Machine-learning estimates, not calculations

Calculations on manganese substituting for zinc next to antimony substituting for zinc in ZnTe (space group F-43m) with estimated HSE06 (remark: shallow levels aren't counted) yield a E_C − ε(0/-1) of 0.69 eV.